Estimated by a model fitted to DFT

C on P's site next to Mo on In's site in zinc-blende InP [F-43m] was studied in ML-estimated HSE, where its binding energy (positive if they attract) (C_P(-1) + Mo_In(+2) → C_P–Mo_In(+1)) equals 0.82 eV.

A Fe–La defect pair (FeGe–LaGe) in alpha-quartz GeO₂ [#152] was studied in ML-predicted HSE (remark: shallow levels aren't counted), where its transition level above valence band (+2/+1) equals 0.57 eV.

Within ML-estimated HSE, a N–Se defect pair (NC–SeC) in 4H-CSi [#186] (remark: shallow levels aren't counted) is found to have a transition level above valence band (+1/0) of 3.02 eV.

Within ML-estimated HSE, a F–H defect pair (F_N–Hᵢ) in h-BN (remark: shallow levels aren't counted) is found to have a transition level above valence band (+1/0) of 4.21 eV.

Within ML-predicted HSE, a Ti–K defect pair (Ti_Al–Kᵢ) in w-AlN is found to have a binding energy (positive if they attract) (Fermi level at mid-gap) of -0.36 eV.

Within estimated HSE, a Cl–Sc defect pair (ClAs–ScGa) in CuAu-I ordered In₀.₅Ga₀.₅As [#115] (modeled as an ordered alloy) is found to have a binding energy (positive if they attract) (between neutral defects) of 0.49 eV.

Within ML-HSE, a Ba–Sc defect pair (BaZr–ScZr) in monoclinic O₂Zr is found to have a binding energy (positive if they attract) (Fermi level at the conduction band's bottom) of -0.16 eV.

Within ML-estimated HSE, a S–Mn defect pair (S_O–Mnᵢ) in alpha-Al₂O₃ (remark: shallow levels aren't counted) is found to have a transition level above valence band (+2/+1) of 3.53 eV.

A Cl–Ta defect pair (ClO–TaZn) in wurtzite OZn [#186] was studied in estimated HSE, where its binding energy (positive if they attract) (between neutral defects) equals -0.73 eV.

A K–Sc defect pair (KGa–ScGa) in α-GaN was studied in ML-HSE (remark: shallow levels aren't counted), where its transition level above valence band (+2/+1) equals 0.01 eV.

A Ca–F defect pair (CaIn–FO) in bixbyite In₂O₃ was studied in ML-HSE (remark: shallow levels aren't counted), where its transition level above valence band (+1/0) equals 0.33 eV.

A Cl–H defect pair (Clᵢ–Hᵢ) in β-Ga₂O₃ was studied in surrogate HSE, where its binding energy (positive if they attract) (Cl_i(+1) + H_i(+1) → Cl_i–H_i(+2)) equals -0.03 eV.

Within ML-predicted HSE, an As–F defect pair (As_Hf–Fᵢ) in monoclinic ordered Hf₀.₅Zr₀.₅O₂ [#7] (modeled as an ordered alloy) (remark: shallow levels aren't counted) is found to have a transition level above valence band (-2/-4) of 4.89 eV.

Ti migration by the vacancy mechanism in GaSb [F-43m] (zinc-blende, on Ga's site, paired with a vacancy of Ga, charge +1) was studied in surrogate HSE, where its migration barrier equals 1.85 eV.

Within ML-predicted HSE, Mg on Si's site next to interstitial Na in α-quartz SiO2 [P3221] (remark: shallow levels aren't counted) is found to have a transition level above valence band (+1/0) of 1.46 eV.

Within estimated HSE, an Ag–Fe defect pair (Ag_Si–Feᵢ) in diamond cubic Si [#227] is found to have a binding energy (positive if they attract) (Ag_Si(0) + Fe_i(+1) → Ag_Si–Fe_i(+1)) of 0.87 eV.

Within surrogate HSE, N on O's site next to a vacancy of O in HfO2 [Pca21] (remark: shallow levels aren't counted) is found to have a transition level above valence band (+1/0) of 4.08 eV.

Within ML-HSE, Si on Se's site next to a vacancy of Zn in zinc-blende ZnSe [F-43m] is found to have a binding energy (positive if they attract) (Fermi level at the conduction band's bottom) of -1.77 eV.

A Ga–Li defect pair (GaW–LiW) in 2H-Se₂W was studied in ML-predicted HSE, where its binding energy (positive if they attract) (Ga_W(-1) + Li_W(-1) → Ga_W–Li_W(-2)) equals 0.65 eV.

Within estimated HSE, a Cl–Ta defect pair (ClO–TaLa) in A-La₂O₃ is found to have a binding energy (positive if they attract) (Cl_O(+1) + Ta_La(+2) → Cl_O–Ta_La(+3)) of 0.31 eV.

A Fe–vacancy defect pair (FeSn–VO) in tetragonal OSn was studied in ML-HSE (remark: shallow levels aren't counted), where its transition level above valence band (+2/+1) equals 0.25 eV.

Cdᵢ migration in cubic Cu₂O [#224] (cuprite, q=+2) was studied in ML-HSE, where its migration barrier equals 0.31 eV.

A Se–Zn defect pair (SeO–ZnSn) in rutile O₂Sn was studied in surrogate HSE (remark: shallow levels aren't counted), where its transition level below conduction band (0/-1) equals 0.78 eV.

Within ML-estimated HSE, a W–Zr defect pair (WHf–ZrSi) in zircon-type HfO₄Si is found to have a binding energy (positive if they attract) (W_Hf(0) + Zr_Si(0) → W_Hf–Zr_Si(0)) of 0.41 eV.